Estimates for ideal, clean interfaces

Y₂Si₂O₇(110) with a TaAs(103) overlayer
functional: ML-predicted r2SCAN+rVV10
remark: this method failed a lab check: work of separation
work of separation: 1.05 J/m²

Nb₂B₃(010) with a W₂C(010) overlayer
functional: ML-predicted r2SCAN+rVV10
work of separation: 4.79 J/m²

hexagonal MoS₂(0001) with an Er(101̄1) overlayer
functional: ML-predicted r2SCAN+rVV10
remark: this method failed a lab check: work of separation
work of separation: 2.02 J/m²

Dy(101̄1) with a LaSb(100) overlayer
functional: ML-predicted r2SCAN+rVV10
work of separation: 1.53 J/m²

BaAg₂(011) with a NdSe(100) overlayer
functional: ML-predicted r2SCAN+rVV10
work of separation: 0.71 J/m²

Xe(100) with a MoP(101̄0) overlayer
functional: ML-predicted r2SCAN+rVV10
remark: this method failed a lab check: work of separation
work of separation: 0.19 J/m²

P63/mcm Ta5N6(0001) on P-3m1 Ta2C(0001)
functional: ML-predicted r2SCAN+rVV10
work of separation: 2.8 J/m²

In₂S₃(001) with a NaLuS₂(101̄4) overlayer
functional: ML-predicted r2SCAN+rVV10
work of separation: 0.95 J/m²